Estimates for ideal, clean interfaces

{"formula": "orthorhombic ZrTe₅(010)/CsCl-type LiTl(100)", "xc": "ML-r²SCAN+rVV10", "work per unit area to separate the interface into two free surfaces [J m⁻²]": 1.16}
{"formula": "Pnma Ca3AsN(100) on Fm-3m Tl2PtCl6(110)", "xc": "ML-r²SCAN+rVV10", "work per unit area to separate the interface into two free surfaces [J m⁻²]": 1.28}
{"formula": "P63/mmc AgCoO2(10-10) on I-42d AgAlSe2(101)", "xc": "ML-r²SCAN+rVV10", "work per unit area to separate the interface into two free surfaces [J m⁻²]": 1.22}
{"formula": "tetragonal Ti₂N(110)/cubic RbI(100)", "xc": "ML-r²SCAN+rVV10", "remark": "this method failed a lab check: work of separation", "work per unit area to separate the interface into two free surfaces [J m⁻²]": 0.62}
{"formula": "α-Ga(001)/anti-ThCr2Si2-type Gd₂BiO₂(103)", "xc": "ML-r²SCAN+rVV10", "work per unit area to separate the interface into two free surfaces [J m⁻²]": 1.07}
{"formula": "tetragonal NbPd₃(001)/cubic BaO(100)", "xc": "ML-r²SCAN+rVV10", "remark": "this method failed a lab check: work of separation", "work per unit area to separate the interface into two free surfaces [J m⁻²]": 2.36}
{"formula": "rhombohedral PdCoO₂(0001)/rhombohedral GaF₃(0001)", "xc": "ML-r²SCAN+rVV10", "remark": "this method failed a lab check: work of separation", "work per unit area to separate the interface into two free surfaces [J m⁻²]": 2.21}
{"formula": "hexagonal Tb(0001)/cubic Na₂Se(111)", "xc": "ML-r²SCAN+rVV10", "remark": "this method failed a lab check: work of separation", "work per unit area to separate the interface into two free surfaces [J m⁻²]": 0.6}